# ML estimates for known or invented materials (not calculations)

Q: What does ML-DFT (r2SCAN) give for PtNi2Zn3NbDy5 (space group Pmn2_1) (remark: 4f levels left out)?
A: The predicted electronic band gap is 0.0 eV.